ML-r2SCAN+rVV10 gives 1L SnO/Nb(110) an unrelaxed work of adhesion of 1.6 J/m².

ML-r2SCAN gives the neutral ruthenium vacancy in Sr3CaRu2O9 [#164] (Ru-rich conditions) a formation energy E_f of 7.8 eV.

ML-r2SCAN+rVV10 with HSE06 band edges gives a silicon-for-calcium substitution in CaSc2HfTe6 [#12] (optimal growth conditions for forming the defect) (remark: further charges may be stable) a defect formation energy E^f for a mid-gap Fermi level of 1.1 eV.

ML-r2SCAN and r2SCAN+rVV10 gives BaCaCdAs2 [#36] a static εr of 17.

ML-r2SCAN+rVV10 predicts that amorphous Sn72Ga17In11 oxide (remark: a learned potential made the glass) has a Young's modulus of 128 GPa.

ML-HSE06 + SOC gives the Ga0.375Al0.625P/AlSb0.0625P0.9375 interface (substrate: AlP(001)) (remark: this method failed a lab check) a CBO (second layer − the first layer) of -0.3 eV.

ML-HSE06 + SOC predicts that Ba2CuInS4 [#11] has an electron effective mass of 0.4 m_e.

ML-HSE06 predicts that the sulfur vacancy in In17S21N3 [#1] (remark: further charges may be stable) has a trap level Et − Ev (0/+) of 1.6 eV.

ML-r2SCAN predicts that Y3GeTe2 [#70] has an estimated band gap Eg of 0.0 eV.

ML-r2SCAN+rVV10 gives a (310) slab of CuFeSiS4 [#82] (from the bulk band edges) an ionisation energy of 6.4 eV.

ML-r2SCAN, quasi-harmonic to first order gives Ba3CaGa6Ni4Sn2 [#63] a r2SCAN-calculated average linear thermal expansivity at T = 300 K of 16 ppm/°C.

ML-r2SCAN predicts that MoO3 [Amm2] has a clamped-ion dielectric permittivity ε(∞) of 5.0.